Approximate values from a learned model for possibly hypothetical materials (not calculations):

compound	symmetry	functional	static relative permittivity
Ba2TeSe	Pm	ML-HSEsol	12.0
Ta2Ga2Si4Bi2O19	P-1	ML-HSE	18.4
NaS3O8	P-4	ML-r²SCAN+U and HSE06	5.50
Sr3SnSe4	Pm-3m	ML-r²SCAN and r²SCAN+rVV10	53.4